Estimates for ideal, clean interfaces

Task: estimate the ML-predicted r2SCAN+rVV10 result for Fm-3m TiC(100)/P6_3/mmc Hf(10-11).
Answer: work of separation W_sep 3.83 J m⁻²

Task: estimate the ML-predicted r2SCAN+rVV10 result for R-3m Sr2NBr(10-14)/Fddd Sc2Te3(001).
Answer: work of separation W_sep 0.76 J m⁻²

Task: estimate the ML-predicted r2SCAN+rVV10 result for R-3m Bi(01-12)/Fm-3m CoSi2(110).
Answer: work of separation W_sep 1.35 J m⁻²

Q: What does ML-predicted r2SCAN+rVV10 give for R-3 CaSnO3(0001) on R-3m Ba2PCl(0001)?
A: The work of separation W_sep is 0.21 J m⁻².

Task: estimate the ML-predicted r2SCAN+rVV10 result for P6_3/mmc Hf2S(0001)/I4/mmm TiGa3(001).
Answer: work of separation W_sep 3.63 J m⁻²

Q: What does ML-predicted r2SCAN+rVV10 give for R-3 Mo3Te4(01-12)/Pca2_1 ZrO2(110) (remark: this method failed a lab check: work of separation)?
A: The work of separation W_sep is 0.7 J m⁻².

Q: What does ML-predicted r2SCAN+rVV10 give for Im-3m Fe(111)/Fm-3m Au(110)?
A: The work of separation W_sep is 3.38 J m⁻².

Q: What does ML-predicted r2SCAN+rVV10 give for F-43m TiCoSb(110)/R-3m RbLuS2(10-14)?
A: The work of separation W_sep is 0.81 J m⁻².